MgBe2Te3 in Cmc21 was studied in ML-r2SCAN+rVV10, where its hole mass equals 0.62 m_e.

triclinic C14H15NO in No. 2 was studied in ML-r2SCAN+rVV10, where its hole mass equals 8.9 m_e.